Estimates, from a fitted model

For each compound: ML-estimated energy of formation [eV atom⁻¹]; ML-estimated elastic modulus E [GPa]; ML-estimated thermal conductivity κ [W/(m K)]; ML-estimated Debye temperature θ_D [kelvins]; ML-estimated melting point [K]
Ta9Se2 is -0.31, 178, 4.56, 257, 2368
Y2In5 is -0.54, 74, 36.9, 211, 1341
GaSe2 [R3c] is -0.61, 42.4, 1.80, 209, 1031
Ba5Ti3 is 0.11, 20.0, 1.75, 126, 919
Lu2S3O12 is -2.37, 61, 3.60, 322, 1205
DyFeB6O12 is -2.73, 180, 5.2, 654, 1347
CuC32O8Cd16 is 0.03, 56, 4.40, 265, 1038
SmCo0.98Fe0.02O2.982 is -2.60, 229, 4.21, 467, 2026
DyBi2Rh2 is -0.59, 86, 10.7, 177, 1471
ErF15Zr3 [R3m] is -4.06, 89, 2.17, 374, 1061
LaAl0.04Ni4.96 is -0.27, 162, 33.3, 362, 1613
Sr6Zr3SF28 is -3.89, 64, 1.39, 331, 1020
NaCa6SrGaN6 is -0.88, 94, 2.19, 417, 1471
ruthenium(IV) bromide (RuBr4) is -0.39, 18.1, 1.35, 128, 460
Na3ScH3ClO4 is -2.04, 43.6, 2.50, 366, 938
MoSr2S5 is -1.47, 49.9, 1.28, 256, 1328
InAsO4 is -1.69, 116, 10.6, 395, 1523
Mn5O7 is -2.01, 145, 3.84, 497, 1699
GdMn0.08Co0.92O2.968 [Pnma] is -2.62, 220, 4.46, 448, 1954
SmISi is -1.18, 43.8, 12.6, 193, 1303
V3Cu4 is 0.06, 168, 25.7, 400, 1329
Li3TbBr6 [Fm-3m] is -1.96, 28.0, 0.61, 186, 832
iron(II) phosphide (Fe3P2) is -0.47, 240, 5.3, 517, 1448
TmMg2 is -0.10, 64, 21.4, 275, 1163
K2SiCl6 is -1.83, 17.9, 0.93, 198, 703
H10MnSb2Y3 is -0.50, 79, 2.82, 336, 988
K3Co2BS5 is -0.98, 34.7, 1.41, 243, 1061
O3Pb is -0.61, 79, 3.75, 252, 955
InGe2Pd5Se2 is -0.49, 89, 10.1, 207, 1064
K4As2S5O16 is -1.65, 29.8, 1.43, 272, 655
Ti2CdNi [Pm-3m] is -0.21, 130, 20.0, 324, 1344
ErAs5O14 is -1.79, 91, 3.30, 383, 1158